| Crystal | Symmetry | System | Theory | Remark | Result |
|---|---|---|---|---|---|
| ML phosphorene supported on aluminum (111) | - | - | ML-r²SCAN+rVV10 with HSE06 band edges | this method failed a lab check | ΦBn 0.41 eV |
| monoclinic Al2SrF8 | C2/m | - | ML-HSE06 | - | estimated band gap 9.60 eV |
| monoclinic LaY2Cu2Au2 | C2/m | - | ML-r2SCAN | - | modulus of elasticity in shear 19.9 GPa |
| tetragonal YOF | P4/nmm | point defect Zr_{Y} | ML-r²SCAN with HSE06 band edges | further charges may be stable | (0/-) acceptor level above the valence band 5.76 eV |
| SrLiGe2As5Se9 | P21/m | - | ML-r²SCAN+rVV10 | - | electron band mass 0.39 m_0 |
| rhombohedral Na2Sn(SeO4)2 | R-3m | - | ML-r2SCAN | - | ΔEf -1.23 eV per atom |
| a-Te62Ga26As12 | - | - | ML-r²SCAN+rVV10 | a learned potential made the glass | elastic modulus (E) 24.3 GPa |
| tetragonal Ta4CoW2Nb2 | I4/mmm | - | ML-r2SCAN | - | compression modulus 221 GPa |